At the ML-HSE level, C on O's site in Ba2CaTeO6 (R-3) (remark: further charges may be stable) shows a (-1/0) thermodynamic transition level above the valence band edge of 3.70 eV.

According to ML-r²SCAN, the (201) surface plane of Mg<sub>2</sub>Au<sub>2</sub>In (P4/mbm) has a work function of 4.00 eV.

At the ML-r2SCAN+rVV10 with HSE06 band edges level, a K (110)/Ta<sub>2</sub>O<sub>5</sub> (110) stack shows a Schottky barrier to the conduction band of 0.61 eV.

At the ML-r2SCAN+rVV10 with HSE06 band edges level, NdZn (100) (Pm-3m) on top of Y<sub>6</sub>WO<sub>12</sub> (01-12) (R-3) (remark: this method failed a lab check; 4f levels left out) shows a Schottky barrier to the conduction band of 0.26 eV.

According to ML-r²SCAN, an isolated Ga solute atom in Sc (P6/mmm) has an enthalpy of dissolution of the solute from its elemental form of -1.28 eV.

According to ML-r2SCAN+rVV10, In<sub>7</sub>AlAs<sub>8</sub> (P3m1) has an electron effective mass m* of 0.051 mₑ.

At the ML-r2SCAN+rVV10 with HSE06 band edges level, P63/mmc Nb2GaC(0001) on R-3m KSmS2(0001) (remark: this method failed a lab check; 4f levels left out) shows a Schottky barrier to the conduction band of 2.87 eV.

According to ML-r2SCAN+rVV10, Sr<sub>3</sub>Pm<sub>3</sub>TlSnN<sub>2</sub> (R-3m) has a bulk modulus B of 64 GPa.

At the ML-r2SCAN+rVV10, quasi-harmonic to first order level, AsTe<sub>3</sub> (R-3) shows a mean linear thermal expansion coefficient at 300 K from r2SCAN of 19.3 ppm/°C.

At the ML-r2SCAN+rVV10 with HSE06 band edges level, a GaN (0001)A (P6<sub>3</sub>mc)/ZnIn<sub>2</sub>Te<sub>4</sub> (100) (I-4) heterostructure shows a valence band offset of the film with respect to the substrate of -1.90 eV.

At the ML-HSE level, the (111) surface plane of MgAl<sub>2</sub>O<sub>4</sub> (Fd-3m) (from the bulk band edges) shows a valence band maximum below the vacuum level of 5.24 eV.

At the ML-r²SCAN level, Cs2BaMg(PO4)2 (P-3m1) shows a ΔE<sub>f</sub> of -2.78 eV atom⁻¹.